Machine-learning estimates, not calculations

* wurtzite AlN in P63mc, Li on Al's site next to interstitial Co: surrogate HSE binding energy of the complex (positive if bound) for (Li_{Al}–Co_{i}) (q = 0) formed from Li_{Al} (q = -1) + Co_{i} (q = +1) 2.94 eV
* m-ZrO2, nearest-neighbor Cr_{i}–F_{i} pair: ML-estimated HSE binding energy of the complex (positive if bound) for (Cr_{i}–F_{i}) (q = -1) formed from Cr_{i} (q = 0) + F_{i} (q = -1) 0.29 eV